Estimates for ideal, clean interfaces

ML-r2SCAN+rVV10 predicts that a Sn(100) coating on SrVO3(110) (remark: this method has passed no lab check, and failed one on pairs that react) has a work of separation of 0.62 J/m².
ML-r2SCAN+rVV10 predicts that P63/mmc Cr2AlC(0001) on Fm-3m Ir(110) has a work of separation of 5.84 J/m².
ML-r2SCAN+rVV10 predicts that monoclinic Cu2SnS3(010) on hexagonal GaN(11-20) has a work of separation of 0.69 J/m².
ML-r2SCAN+rVV10 predicts that Im-3m Li(111) on P4/mmm Ba2Nb5O9(001) has a work of separation of 1.98 J/m².
ML-r2SCAN+rVV10 predicts that hexagonal Mg(10-10) on cubic LaRh2(110) has a work of separation of 2.5 J/m².
ML-r2SCAN+rVV10 gives P6/mmm NdGa2(10-11) on R-3m Sb2Te3(0001) (remark: this method failed a lab check: work of separation) a work of separation of 0.88 J/m².
ML-r2SCAN+rVV10 gives cubic LiCl(100) on monoclinic Ag2ZnSiO4(010) a work of separation of 0.64 J/m².
ML-r2SCAN+rVV10 gives hexagonal MoP(10-11) on CrB-type NiB(010) a work of separation of 3.43 J/m².
ML-r2SCAN+rVV10 predicts that Fm-3m YH2(110) on F-43m CdSe(110) (remark: this method failed a lab check: work of separation) has a work of separation of 1.13 J/m².
ML-r2SCAN+rVV10 gives α-Ti3AlC2(0001) on orthorhombic Al4CO4(110) (remark: this method failed a lab check: work of separation) a work of separation of 1.81 J/m².
ML-r2SCAN+rVV10 gives orthorhombic AlInN2(110) [wurtzite (10-10)] on trigonal La2O3(0001) a work of separation of 1.72 J/m².
ML-r2SCAN+rVV10 predicts that cubic LiCl(100) on cubic Cs2TeCl6(110) has a work of separation of 0.19 J/m².
ML-r2SCAN+rVV10 predicts that B2 TmTl(110) on orthorhombic La3TaO7(110) (remark: this method failed a lab check: work of separation) has a work of separation of 1.73 J/m².
ML-r2SCAN+rVV10 gives hexagonal NiAs(10-10) on cubic ZrRu(111) a work of separation of 3.49 J/m².
ML-r2SCAN+rVV10 gives C2/m Sr2Ru3O10(10-1) on Fm-3m NaCl(110) (remark: this method failed a lab check: work of separation) a work of separation of 0.7 J/m².
ML-r2SCAN+rVV10 gives Cmcm VB(001) on Fm-3m Xe(111) (remark: this method failed a lab check: work of separation) a work of separation of 0.26 J/m².
ML-r2SCAN+rVV10 gives cubic YZn(100) on TiSi2(010) [Fddd] a work of separation of 2.91 J/m².
ML-r2SCAN+rVV10 gives cubic TiN(100) on NaCl-type TbAs(100) a work of separation of 1.08 J/m².
ML-r2SCAN+rVV10 gives a Ni(111) coating on diamond-type C(001) (remark: this method failed its lab check) a work of separation of 3.57 J/m².
ML-r2SCAN+rVV10 gives cubic VN(100) on orthorhombic CrB(010) a work of separation of 5.58 J/m².
ML-r2SCAN+rVV10 predicts that Im-3m K(110) on P6/mmm NdGa2(0001) has a work of separation of 1.04 J/m².
ML-r2SCAN+rVV10 predicts that orthorhombic SrSi6N8(100) on monoclinic MgWO4(010) has a work of separation of 1.91 J/m².
ML-r2SCAN+rVV10 gives an Ag(001) coating on KBr(001) (remark: this method failed a lab check: a work of adhesion's change between two substrates) a work of separation of 0.38 J/m².
ML-r2SCAN+rVV10 gives tetragonal TiGa3(001) on tetragonal Bi2O2Se(101) (remark: this method failed a lab check: work of separation) a work of separation of 1.64 J/m².